Neural-network predictions for real and hypothetical materials (not simulated directly)

formula  method  remark  Young's modulus (Y) [GPa]
a-Hf-Fe (40 at.% Fe, balance Hf, mass density 2.312 g cm⁻³)  ML-r2SCAN+rVV10  a learned potential made the glass  103
amorphous Cu61Y39 oxynitride with 31% N  ML-r2SCAN+rVV10  a learned potential made the glass  91
a-Mg<sub>0.65</sub>Ta<sub>0.28</sub>W<sub>0.07</sub>  ML-r2SCAN  a learned potential made the glass; the modulus is about 15% above a fully relaxed glass's  66
amorphous Hf66Zr22In12 oxide  ML-r2SCAN+rVV10  a learned potential made the glass  142